Estimates, from a fitted model

# ML-estimated band gap [electronvolts]; ML-estimated formation energy [eV/atom]; ML-estimated volume per atom V₀ [Å³]
AgCd2In0.03Ga0.97Te4 is 1.17, -0.39, 31
Al0.69In0.31As0.56Sb0.44 is 1.43, -0.37, 27
Ca3Si0.36Ge0.64O is 0.81, -1.70, 21
Ho2Sr3O5Br2 (No. 139) is 5.08, -3.35, 19.0
K2ZrAgSe4 is 1.78, -1.22, 29
Pr2ZrSe5 is 0.96, -1.94, 24
Al0.21In0.79As is 0.86, -0.36, 27
Hf0.25Zr0.75O2 is 5.13, -3.83, 11.5